ML estimates for materials that may not exist (not calculations).

We ran ML-r²SCAN on the (01-13) surface of Ca3Zr4O4 (P-3m1) and found that its E_surf is 1.20 J/m2.

When the (101) surface of Bi3Te2Se2 (C2/m) is calculated with ML-r2SCAN+rVV10, the E_surf is 0.27 J/m2.